Estimates, from a fitted model

Each compound, then its ML-estimated band gap [eV]
Ba₃InSe₀.₀₅S₃.₉₅Cl 3.43
Rb0.1Tl0.9TaS3 0.85
YNbS₀.₄O₃.₆ 2.97
GeHg₄Se₆ (Cc) 0.94
ZrS₁.₇Se₀.₃ 1.56
GaAs₀.₄₂P₀.₅₈ 2.03
Ga3Se4V 1.47
Ba4.85Pb0.15Nb4O15 3.74
Al₀.₁₈Ga₁.₈₂O₃ 5.10
Sr₂ZnCd₂S₅ 2.91
CaLaAlS4 3.49
Cs₅Bi(PS₃)₄ 2.38
Rb₆Ce₄Se₅F₂₆ 3.27
BaTeH₁₀C₃N₂ 2.72
Bi2P3S9 1.87
In₀.₁₇Ga₀.₈₃P 2.25
RbHoCdTe₃ (Cmcm) 1.80
KNb₂AsS₁₀ 1.81
Na₃La₅NiO₁₀ 3.53
Cd₀.₉₄₈₂Zn₀.₀₅₁₈Se 1.76
Ca₃W₂Se₃O₁₈ 3.91
Co₂GeO₃.₉₅S₀.₀₅ 3.16
BaBi₅NaO₉ (P2₁/c) 2.66
KCeTeS₄ 1.84
NiVOS₂ (C2/m) 0.43
BaZn2Bi2As4 0.42
BiOBr0.69I0.31 1.97
Sm2MnZnO6 (P21/c) 2.12
Zn₃SO₂ 2.86
K₀.₉Na₀.₁GaSe₂ 2.61
Sr₂ZnZr₀.₀₈Mo₀.₉₂O₆ (Fm-3m) 2.72
CsGdHgS3 3.19